SrAlGeF (P4/nmm) / ML-DFT-r2SCAN / average phonon frequency ⟨ω⟩ 196 cm⁻¹
Sn3RuS4 (P63mc) / ML-DFT-r2SCAN / average phonon frequency ⟨ω⟩ 185 cm⁻¹
Hf3ScMn2Cu6 (P3) / ML-DFT-r2SCAN / average phonon frequency ⟨ω⟩ 151 cm⁻¹
CoO$_{9}$Sr$_{3}$Zr$_{2}$ (P$\bar{3}$m1) / ML-r2SCAN+U / average phonon frequency ⟨ω⟩ 311 cm⁻¹